Calculated results with some random noise added

{"formula": "w-AlN", "case": "substitutional Ti on the Al sublattice paired with a Zr_Al substitution", "xc": "approximate HSE06", "defect-pair binding energy for Ti_Al(-1) + Zr_Al(0) → Ti_Al–Zr_Al(-1) [eV]": 0.67}
{"formula": "4H-SiC", "case": "Ti_Si-N_i complex", "xc": "approximate HSE06", "remark": "Ti_Si–N_i can rearrange into a lower defect; N_i can rearrange into a lower defect", "binding energy of the +1 complex [eV]": 0.32}